Estimates from a network trained on simulations for real and hypothetical materials (not calculations).

| formula | space group | system | method | remark | result |
|---|---|---|---|---|---|
| PbCaSr2CO6 | P1 | - | ML-DFT-r2SCAN | - | electronic permittivity 3.76 |
| Y2SrO4 | Cmcm | N on the O site | ML-r2SCAN with HSE06 band edges | further charges may be stable | transition level above valence band (0/-1) 2.14 eV |
| Cs3CrH6 | Fm-3m | - | ML-DFT-r2SCAN | - | bulk modulus 16.9 GPa |
| PbNi2Fe4O12 | C2/m | - | ML-r2SCAN+U | - | hole mass 2.11 m_e |
| Cd (10-10)/1L BiOBr | - | - | ML-r2SCAN+rVV10 | - | unrelaxed work of separation 0.28 J/m² |
| Ga2BiO5 | C2/c | - | ML-DFT-r2SCAN | - | electronic permittivity 5.47 |
| Bi2La6B5C3 | C2/m | - | ML-DFT-HSE06 | - | estimated band gap 0.00 eV |
| Ca3Fe2O5 | Immm | (001) surface | ML-r2SCAN+U | - | ionization energy 2.96 eV |
| a-Si21B79 (mass density 2.172 g cm⁻³) | - | - | ML-r2SCAN+rVV10 | a learned potential made the glass | Young's modulus 197 GPa |
| CdZnO2 | P-4m2 | - | ML-r2SCAN+rVV10 | - | mean linear thermal expansion at 300 K 3.0 ppm/K |
| Y2TiO5 | P21/m | (100) surface, from the bulk band edges | ML-DFT-r2SCAN | - | ionization energy 6.08 eV |
| MnC6O6N2H6Se2F6 | P-1 | - | ML-r2SCAN+U+rVV10 and HSE06 | - | static dielectric constant 4.20 |
| a-Si0.84Mg0.16O1.408N0.288 | - | - | ML-DFT-r2SCAN | a learned potential made the glass | estimated gap with tail states 3.84 eV |
| crystalline W3TiN4 deposited on SiO2 | - | - | ML-DFT-r2SCAN | a learned potential made the glass; this method failed a lab check | effective work function 4.87 eV |
| SiO2/HfO2 (amorphous, oxide dipole layer with P/Y = 50/50) | - | - | ML-DFT-r2SCAN | a learned potential made the glass; this method failed a lab check; the HfO2 is largely crystalline | threshold shift -0.332 V |
| Zn0.6875Cd0.3125S0.8125Te0.1875/In0.875Ga0.125As0.5625P0.4375, strained to Zn0.375Cd0.625S (001) | - | - | ML-HSE06 with spin–orbit coupling | this method failed a lab check | electron barrier from the first layer into the second -0.40 eV |